Fe2 O24 P6 V3 (Pc) was studied in ML-r²SCAN+U shifted to the HSE06 gap, where its long-wavelength refractive index equals 1.94.
An O interstitial in Ge7 O16 Zn2 (P-4b2) (in the growth that favours it most) was studied in ML-r²SCAN with HSE06 band edges (remark: further charges may be stable), where its ΔEf(q = +2) with the Fermi energy at the VBM equals 1.67 eV.